# Properties predicted by machine learning for materials that may not exist (not calculations)

Calculations on Sn as a dilute alloying solute in copper (Cu) with ML-r2SCAN yield a heat of solution from its element of 0.53 eV.
Calculations on TiAlBi4Pd2Pt2 [I4/mmm] with ML-r2SCAN yield an energy of formation of -0.41 eV/atom.
With ML-r2SCAN with HSE06 band edges, we obtain for YNi3 on Ge(110) (remark: this method failed a lab check) an electron barrier of 0.46 eV.
Calculations on the Ge$_{0.625}$Si$_{0.375}$/Ge$_{0.5}$Si$_{0.5}$ interface on a (110) Ge substrate with ML-HSE06 with spin–orbit coupling (remark: this method failed a lab check) yield a hole barrier from the first layer into the second of 0.08 eV.
Calculations on glassy LaSiTaON (25 at.% La, 13.5 at.% Si, 2.5 at.% Ta, 35.4 at.% O and 23.6 at.% N) with ML-r2SCAN (remark: a learned potential made the glass) yield a predicted gap with tail states of 2.86 eV.
Calculations on glassy Si-Al-O (cation ratio Si:Al = 80:20) with an ML model of a learned potential yield a density of 2.25 g/cm³.
With ML-r2SCAN, we obtain for Tl$_3$Ga$_3$Au$_{10}$S$_8$ [P$\bar{3}$, trigonal] (temperature: 300) a mean lattice thermal conductivity with one isotope of each element at 300 K by the Boltzmann equation in r2SCAN of 0.33 W/(m K).
With ML-HSE06 with spin–orbit coupling, we obtain for the Ge$_{0.25}$Si$_{0.75}$/Ge$_{0.53125}$Si$_{0.46875}$ interface on a (110) GaAs substrate (remark: this method failed a lab check) a hole barrier from the first layer into the second of -0.15 eV.
Calculations on the (011) facet of WLi [Pmma, orthorhombic] with ML-r2SCAN yield a work function of 2.89 eV.
Calculations on magnesium fluoride (MgF$_2$) [P4$_1$2$_1$2, tetragonal] with ML-r2SCAN yield a mean lattice thermal conductivity with one isotope of each element at 300 K by the Boltzmann equation in r2SCAN of 10.9 W/(m K).
With ML-r2SCAN+rVV10, we obtain for a body-centered tetragonal In(101)/cubic C(100) stack, coincidence cell 2 (remark: this method failed a lab check) a work of separation of 2.64 J/m².
Calculations on a dilute Sb solute in Pt [Fm-3m] with ML-r2SCAN yield a heat of solution from its element of -0.57 eV.
With ML-r2SCAN, we obtain for the (11$\bar{2}$) facet of Zn$_4$Ti$_5$SnO$_{16}$ [Cm, monoclinic] a surface energy of 1.07 J/m2.
With ML-r2SCAN+rVV10, we obtain for C26H32F2Se2 [P-1] a hole mass of 6.1 m_e.
Calculations on Ag$_2$Au$_3$Al [Cmmm, orthorhombic] with ML-r2SCAN yield a bulk modulus of 130 GPa.
Calculations on the (110) facet of Hf$_8$V$_7$Sn [Pm$\bar{3}$m, cubic] with ML-r2SCAN yield a surface energy of 1.89 J/m2.
Calculations on the amorphous HfO$_2$/crystalline Ta$_3$HfN$_4$ interface with ML-r2SCAN (remark: a learned potential made the glass) yield a unrelaxed work of separation of 1.23 J/m².
Calculations on the (010) facet of SrNi$_6$Zn$_6$ [Immm, orthorhombic] with ML-r2SCAN yield a work function of 3.69 eV.
With ML-r2SCAN+U, we obtain for PtMg$_3$V$_{16}$O$_{36}$ [I$\bar{4}$m2, tetragonal] a shear modulus of 49 GPa.
With ML-r2SCAN+rVV10, we obtain for Zn4Se3S [Cmmm] an energy of formation of -0.71 eV/atom.
Calculations on the Cr–La antisite pair in La$_2$Cr$_2$C$_3$ [C2/m, monoclinic] (charge: 0) with ML-r2SCAN yield an energy to exchange two nearby atoms of 4.45 eV.
With ML-r2SCAN+rVV10 with HSE06 band edges, we obtain for Pm-3m Ca3BiN(110) on Amm2 BaTiO3(010) a valence offset (film less substrate) of 3.70 eV.
With ML-r2SCAN, we obtain for the (01$\bar{1}$8) facet of Sr$_2$Sb$_7$ [R$\bar{3}$m, rhombohedral] a work function of 3.85 eV.
Calculations on glassy S-Se-Si (33 at.% Se and 26 at.% Si, balance S) with ML-r2SCAN+rVV10 (remark: a learned potential made the glass) yield a Young's modulus of 11.3 GPa.